# Surrogate-model predictions for materials that may not exist (not simulated directly)

When the barium niobium fluoride Ba$_{3}$NbF$_{10}$ (Cmcm) is calculated with ML-r²SCAN+U and HSE06, the ε$_{∞}$ is 2.41.

We ran ML-hybrid DFT (HSE06) on Ca$_{2}$YScTi$_{2}$N$_{6}$ (R3) and found that its ε$_{∞}$ is 8.1.

When the gallium selenide Ga$_{3}$Se$_{4}$ (Pnnm) is calculated with ML-hybrid DFT (HSE06), the ε$_{∞}$ is 6.77.

When cesium bismuth bromide perovskite is calculated with ML-hybrid DFT (HSE06), the ε$_{∞}$ is 3.82.

When BaZn(CN$_{2}$)$_{2}$ (P$\bar{1}$) is calculated with ML-r²SCANh, the ε$_{∞}$ is 3.31.

We ran ML-hybrid DFT (HSE06) on Ba2SnTe3 (C2/m) and found that its ε$_{∞}$ is 7.64.

When W(PO4)F (P21) is calculated with ML-r²SCAN+U and HSE06, the ε$_{∞}$ is 3.15.

When the strontium molybdenum oxide Sr$_{3}$MoO$_{6}$ (C2/m) is calculated with ML-DFT (r2SCAN), the electronic dielectric permittivity ε$_{el}$ (r2SCAN meta-GGA) is 4.23.

When Li6V4O10·4H2O (P-1) is calculated with ML-DFT (r2SCAN), the ε$_{∞}$ is 3.62.

We ran ML-r²SCAN and r²SCAN+rVV10 on the yttrium cobalt oxide Y$_{3}$CoO$_{6}$ (Cmc2$_{1}$) and found that its ε$_{∞}$ is 4.48.

We ran ML-r²SCAN and r²SCAN+rVV10 on the barium strontium sulfide BaSr$_{5}$S$_{6}$ (C2/m) and found that its ε$_{∞}$ is 4.34.

When Sr$_{2}$Cd$_{3}$(PO$_{4}$)$_{2}$(TeO$_{3}$)$_{2}$ (P2$_{1}$/c) is calculated with ML-hybrid DFT (HSE06), the ε$_{∞}$ is 3.26.